Properties predicted by machine learning for possibly hypothetical materials

Sr2Cu3F12 (P-1) by ML-r2SCAN → energy of formation -2.61 eV/atom